Estimated by a model fitted to DFT

According to ML-predicted r²SCAN+rVV10, Pm-3n Mo3Si(100) on F-43m LiZnN(100) (remark: this method failed a lab check: work of separation) has an ideal work of separation of 3.38 J/m².
According to ML-predicted r²SCAN+rVV10, TbHg (111) grown on ScS (100) has an ideal work of separation of 1.38 J/m².